Estimated by a model fitted to DFT

formula	space group	system	functional	remark	result
rhombohedral AlLaO3	-	tin–hydrogen defect pair (Sn_Al–H_i)	ML-estimated DFT-HSE06	-	binding energy (positive if they attract) (between neutral defects) 2.3 eV
β-Ga2O3	C2/m	Re on Ga's site next to Ti on Ga's site	ML-DFT-HSE06	shallow levels aren't counted	transition level above valence band (+2/+1) 3.08 eV
4H-CSi	-	lithium–manganese defect pair (Li_i–Mn_i)	ML-predicted DFT-HSE06	-	binding energy (positive if they attract) (between neutral defects) 1.28 eV
GaN	-	tin–fluorine defect pair (Sn_Ga–F_i)	ML-DFT-HSE06	shallow levels aren't counted	transition level above valence band (+2/0) 0.12 eV
zinc-blende BN	#216	diffusion of the Be_B-Vac_B complex, q = -4	ML-estimated DFT-r2SCAN	-	migration barrier 2.96 eV
OZn	-	tin–copper defect pair (Sn_Zn–Cu_i)	ML-estimated DFT-HSE06	-	binding energy (positive if they attract) (Sn_Zn(+2) + Cu_i(+1) → Sn_Zn–Cu_i(+3)) -0.95 eV
cubic O3Y2	#206	germanium–copper defect pair (Ge_Y–Cu_i)	ML-estimated DFT-HSE06	-	binding energy (positive if they attract) (Ge_Y(+1) + Cu_i(+1) → Ge_Y–Cu_i(+2)) 0.48 eV
HfZrO4	Pc	F on O's site next to Si on Zr's site, an ordered alloy	ML-estimated DFT-HSE06	shallow levels aren't counted	transition level above valence band (+1/-1) 4.94 eV
MgO	-	germanium hopping between interstitial positions, q = +4	surrogate DFT-r2SCAN	-	migration barrier 2.63 eV
tetragonal GeO2	-	gallium–iron defect pair (Ga_Ge–Fe_i)	surrogate DFT-HSE06	-	binding energy (positive if they attract) (between neutral defects) 3.86 eV
baddeleyite-type HfO2	-	silicon–potassium defect pair (Si_Hf–K_i)	ML-estimated DFT-HSE06	-	binding energy (positive if they attract) (Si_Hf(0) + K_i(+1) → Si_Hf–K_i(+1)) 0.9 eV
InP	-	nickel hopping between interstitial positions, q = +1	ML-DFT-HSE06	-	migration barrier 0.6 eV
α-Al2O3	#167	phosphorus–vacancy defect pair (P_Al–Vac_O)	ML-predicted DFT-HSE06	-	binding energy (positive if they attract) (P_Al(-3) + v_O(0) → P_Al–v_O(-3)) 2.64 eV
β-Si3N4	P63/m	interstitial Li next to interstitial Na	estimated DFT-HSE06	shallow levels aren't counted	transition level above valence band (0/-2) 5.53 eV
CaF2	#225	carbon–silicon defect pair (C_F–Si_Ca)	ML-DFT-HSE06	-	binding energy (positive if they attract) (C_F(-2) + Si_Ca(0) → C_F–Si_Ca(-2)) 2.64 eV
ZrO2	P21/c	Co migration by the interstitial mechanism, monoclinic, charge +2	ML-estimated DFT-r2SCAN	-	migration barrier 3.14 eV
anatase (O2Ti)	-	aluminum–carbon defect pair (Al_Ti–C_Ti)	ML-DFT-HSE06	-	binding energy (positive if they attract) (Al_Ti(-1) + C_Ti(0) → Al_Ti–C_Ti(-1)) 0.36 eV
alpha-quartz O2Si	-	hafnium–scandium defect pair (Hf_Si–Sc_Si)	ML-predicted DFT-HSE06	-	binding energy (positive if they attract) (Fermi level at mid-gap) -0.19 eV
bixbyite O3Sc2	#206	diffusion of the Ta_Sc-Vac_Sc complex, q = -1	surrogate DFT-HSE06	-	migration barrier 3.48 eV
zircon-type O4SiZr	-	iron–silicon defect pair (Fe_Si–Si_i)	estimated DFT-HSE06	-	binding energy (positive if they attract) (between neutral defects) 6 eV
AlN	P63mc	vanadium migration by the interstitial mechanism, wurtzite, charge +1	ML-DFT-HSE06	-	migration barrier 2.42 eV
cuprite Cu2O	-	carbon–sodium defect pair (C_O–Na_Cu)	ML-DFT-HSE06	-	binding energy (positive if they attract) (C_O(0) + Na_Cu(0) → C_O–Na_Cu(0)) -0.16 eV
2H-MoS2	P63/mmc	Sc on Mo's site next to Ti on Mo's site	surrogate DFT-HSE06	-	binding energy (positive if they attract) (between neutral defects) 0.22 eV
Ge	-	titanium–carbon defect pair (Ti_Ge–C_i)	ML-estimated DFT-HSE06	-	binding energy (positive if they attract) (Ti_Ge(0) + C_i(-1) → Ti_Ge–C_i(-1)) 0.62 eV